## CuZr₄Ti₂Ge₃ (space group P4̄m2, tetragonal)
ML-DFT-r2SCAN results
reflectance at a wavelength of 450 nm: 46.7 %

## CaSrBaS₃ (space group P2₁, monoclinic), at 300 K
ML-r2SCAN+rVV10 results
percentage of the inverse lifetime of heat-carrying phonons due to four-phonon collisions: 5.01

## Na₃PO₄ (space group R3c, rhombohedral)
ML-DFT-r2SCAN results
Young modulus: 72 GPa

## Pr3Ti11 (space group Immm)
ML-r2SCAN+rVV10 results
crystal density: 5.37 g cm⁻³